Surrogate-model predictions for known or invented materials (not simulated directly):

Calculations on SrAl2(P2O7)2 (space group P-1) with ML-r2SCAN+U and HSE06 yield a real part of the refractive index of 1.589.
With ML-DFT-HSE06, we obtain for K₅NaH₆ (space group P2₁, no. 4) a real part of the refractive index of 1.581.
Calculations on YDyMoO6 (space group P-31c) with ML-r2SCAN+U and HSE06 yield a real part of the refractive index of 2.11.
Calculations on Pr₂SiO₄(GeN₂) (space group P-1, no. 2) with ML-r2SCANh, of the electrons alone, at long wavelengths yield a real part of the refractive index of 2.02.
Calculations on InAlSnO₅ (space group F-43m, no. 216) with ML-HSE06, on the structure from r2SCAN, of the electrons alone, at long wavelengths yield a real part of the refractive index of 1.83.
Calculations on FrNiVF₆ (space group Imma, no. 74) with ML-DFT-HSE06 yield a real part of the refractive index of 1.542.
With ML-HSE06, on the structure from r2SCAN, of the electrons alone, at long wavelengths, we obtain for Sr₄NiO₅ (space group P4/nmm, no. 129) a real part of the refractive index of 1.92.
With ML-DFT-r2SCAN, we obtain for NaInSb4 (space group C2/c) a real part of the refractive index of 3.77.
With ML-DFT-HSE06, we obtain for molybdenum(VI) oxide (MoO₃) (space group Im-3, no. 204) a real part of the refractive index of 2.67.
With ML-DFT-HSE06, we obtain for (O₂)NbF₆ (space group P-1, no. 2) a real part of the refractive index of 1.539.
With ML-DFT-HSE06, we obtain for manganese iodide (MnI₂) (space group C2/m, no. 12) a real part of the refractive index of 2.12.
Calculations on strontium pyroarsenate (Sr₂As₂O₇) (space group C2/m, no. 12) with ML-PBE0, of the electrons alone, at long wavelengths yield a real part of the refractive index of 1.618.
Calculations on MnFePO₄ (space group Cmcm, no. 63) with ML-DFT-HSE06 yield a real part of the refractive index of 1.84.
With ML-DFT-HSE06, we obtain for RbCoCrF6 (space group C2/m) a real part of the refractive index of 1.487.
With ML-r2SCANh, of the electrons alone, at long wavelengths, we obtain for LiReO₃ (space group P2/c, no. 13) a real part of the refractive index of 2.96.
With ML-DFT-HSE06, we obtain for Y3InS6 (space group Cmc21) a real part of the refractive index of 2.41.